Rough figures, taken from calculations and perturbed at random

| Compound | Space group | System | Method | Remark | Result |
|---|---|---|---|---|---|
| 4H-silicon carbide | - | complex of a P atom occupying a C lattice site and an O atom occupying a C lattice site | approximate DFT-HSE06 | - | E_bind (EF at the VBM, positive means attraction) -0.66 eV |
| c-boron arsenide | - | complex of an interstitial H atom and a Si atom occupying an As lattice site | approximate DFT-HSE06 | - | E_bind (Si(As)′ + H(i)^• -> (Si(As)–H(i))^×, positive means attraction) 1.46 eV |
| β-silicon nitride | P63/m, no. 176 | complex of a C atom occupying a Si lattice site and a C atom occupying a N lattice site | approximate DFT-HSE06 | - | E_bind (EF at midgap, positive means attraction) 1.03 eV |
| wurtzite gallium nitride | - | complex of a Li atom occupying a Ga lattice site and a Fe atom occupying a Ga lattice site | approximate DFT-HSE06 | - | E_bind (Fe(Ga)^× + Li(Ga)′ -> (Fe(Ga)–Li(Ga))′, positive means attraction) 0.38 eV |
| silicon-I | - | complex of Sb at a substitutional site and As at a substitutional site | approximate DFT-HSE06 | - | E_bind (EF at the CBM, positive means attraction) 0.1 eV |
| alpha-quartz silica | P3221, no. 154 | complex of a vacant O site and a vacant O site | approximate DFT-HSE06 | - | E_bind (Va(O)′ + Va(O)^× -> (Va(O)–Va(O))′, positive means attraction) 0.5 eV |
| A-type lanthanum oxide | - | complex of a Si atom occupying a La lattice site and a Hf atom occupying a La lattice site | approximate DFT-HSE06 | the host may rearrange around Hf_La–Si_La(+5) | E_bind (Hf(La)^• + Si(La)^• + 3 h⁺ -> (Hf(La)–Si(La))^•••••, positive means attraction) 0.81 eV |
| magnesium oxide | Fm-3m, no. 225 | complex of a Sc atom occupying a Mg lattice site and a Sc atom occupying a Mg lattice site | approximate DFT-HSE06 | - | E_bind (neutral pair from neutral constituents, positive means attraction) 0.94 eV |